Machine-learning estimates, not calculations

| Crystal | System | Theory | Binding energy for all-neutral constituents [eV] |
|---|---|---|---|
| polar orthorhombic HfO2 | complex of interstitial H and a N interstitial | ML-predicted HSE06 | 3.6 |